Estimated by a model fitted to DFT

P63/mmc Re(0001) on Cmcm Pd3S(111) | ML-r2SCAN+rVV10 | work of separation 3.6 J/m²
film of tetragonal Ba₂ZnN₂(001) on orthorhombic RuSb₂(101) | ML-r2SCAN+rVV10 | work of separation 0.9 J/m²
film of cubic YPt₂(100) on orthorhombic ZrO₂(110) | ML-r2SCAN+rVV10 (remark: this method failed a lab check: work of separation) | work of separation 2.3 J/m²
CuAu(101) in contact with Pb-terminated tetragonal perovskite-structured PbTiO₃(100) | ML-r2SCAN+rVV10 (remark: this method failed a lab check: a work of adhesion's change between two substrates) | work of separation 0.7 J/m²
Pm-3m LaSn3(100) on Fm-3m Xe(110) | ML-r2SCAN+rVV10 (remark: this method failed a lab check: work of separation) | work of separation 0.2 J/m²
Ir(001) in contact with TiAl-terminated antiperovskite-structured Ti₃AlC(111) | ML-r2SCAN+rVV10 (remark: this method has passed no lab check, and failed one on pairs that react) | work of separation 6.4 J/m²
film of trigonal NiTe₂(0001) on cubic Pt(111) | ML-r2SCAN+rVV10 | work of separation 2.2 J/m²
Au(111) on SiO2(101) (α-cristobalite structure) | ML-r2SCAN+rVV10 (remark: this method failed a lab check: a work of adhesion's change between two substrates) | work of separation 0.3 J/m²
film of cubic TiTc(110) on tetragonal CdGeAs₂(101) | ML-r2SCAN+rVV10 (remark: this method failed a lab check: work of separation) | work of separation 2.6 J/m²
CoAl(110) in contact with orthorhombic perovskite-structured LaGaO₃(120) | ML-r2SCAN+rVV10 (remark: this method failed a lab check: a work of adhesion's change between two substrates) | work of separation 1.3 J/m²
film of orthorhombic Au₂O₃(010) on TiO₂(101) (I4₁/amd) | ML-r2SCAN+rVV10 | work of separation 2.3 J/m²
P4/mmm MnAl(001) on I-4 Zr3Te(101) | ML-r2SCAN+rVV10 | work of separation 3.1 J/m²
film of cubic Lu₂Ti₂O₇(110) on tetragonal AlInP₂(100) [zincblende (110)] | ML-r2SCAN+rVV10 | work of separation 0.9 J/m²
film of orthorhombic BaAg₂(011) on hexagonal WN(0001) | ML-r2SCAN+rVV10 | work of separation 2.7 J/m²
film of orthorhombic CuSbS₂(001) on cubic CrN(100) | ML-r2SCAN+rVV10 | work of separation 0.9 J/m²
film of tetragonal BAsO₄(100) on tetragonal K₂PtCl₄(001) | ML-r2SCAN+rVV10 | work of separation 0.3 J/m²
film of tetragonal NbRu(110) on rhombohedral CaCO₃(0001) | ML-r2SCAN+rVV10 (remark: this method failed a lab check: work of separation) | work of separation 1.1 J/m²
film of hexagonal Sm(0001) on orthorhombic YGe(010) | ML-r2SCAN+rVV10 | work of separation 2.2 J/m²
P63/mmc Sr(10-10) on F-43m BeSe(111)A | ML-r2SCAN+rVV10 (remark: this method failed a lab check: work of separation) | work of separation 1.1 J/m²
R-3m MgCN2(11-20) on P42/mnm ZnSb2O6(100) | ML-r2SCAN+rVV10 | work of separation 0.9 J/m²
P4/mmm CoPt(100) on R-3m B13C2(01-15) | ML-r2SCAN+rVV10 | work of separation 3.7 J/m²
Rh(001) in contact with orthorhombic perovskite-structured SrSnO₃(001) | ML-r2SCAN+rVV10 (remark: this method failed a lab check: a work of adhesion's change between two substrates) | work of separation 2.3 J/m²
Cmcm BaZnOS(110) on Fm-3m HgF2(111) | ML-r2SCAN+rVV10 | work of separation 1.4 J/m²
film of cubic SrS(100) on hexagonal CaAgP(10-10) | ML-r2SCAN+rVV10 | work of separation 0.8 J/m²
film of monoclinic TaAs₂(20-1) on rhombohedral NaN₃(01-12) | ML-r2SCAN+rVV10 (remark: this method failed a lab check: work of separation) | work of separation 0.4 J/m²
film of orthorhombic IrSi(101) on cubic LaS(100) | ML-r2SCAN+rVV10 | work of separation 2.2 J/m²
film of cubic TbZn(110) on cubic ScPd₃(111) | ML-r2SCAN+rVV10 | work of separation 3 J/m²
film of cubic ThRh₃(100) on tetragonal ZnGa₂Te₄(100) | ML-r2SCAN+rVV10 (remark: this method failed a lab check: work of separation) | work of separation 2.8 J/m²
I4/mcm Pt3Ge(112) on Fm-3m Ca(110) | ML-r2SCAN+rVV10 | work of separation 3.8 J/m²
film of trigonal ZrTe₂(0001) on orthorhombic Ru₅Si₃(010) | ML-r2SCAN+rVV10 | work of separation 1.1 J/m²
Pt(001) in contact with trigonal boria-structured B₂O₃(01−11) | ML-r2SCAN+rVV10 (remark: this method failed a lab check: a work of adhesion's change between two substrates) | work of separation 0.4 J/m²
Fm-3m Au(100) on Fm-3m KI(100) | ML-r2SCAN+rVV10 (remark: this method failed a lab check: work of separation) | work of separation 0.5 J/m²